| crystal | space group | case | theory | surface formation energy [J/m2] |
|---|---|---|---|---|
| Sn2LaTe3 | I4/mmm | (101)-oriented surface | ML-DFT-r2SCAN | 0.22 |